Q: What does ML-r2SCAN give for ScCu3SiC (P6/mmm)?
A: The mean atomic volume is 13 Å^3/atom.

Task: estimate the ML-r2SCAN+rVV10 result for rhombohedral Mg<sub>2</sub>In<sub>4</sub>PtRh (No. 166).
Answer: mean atomic volume 20 Å^3/atom